Estimated by a model fitted to DFT

estimated r²SCAN+rVV10 predicts that the monoclinic Pt5Se4(001)/CsCl-type NdCd(111) interface has a work of separation per unit area of 2.71 J m-2.

estimated r²SCAN+rVV10 gives the cubic LaNi2(110)/orthorhombic antiperovskite Sr3SiO(100) interface (remark: this method failed a lab check: work of separation) a work of separation per unit area of 1.55 J m-2.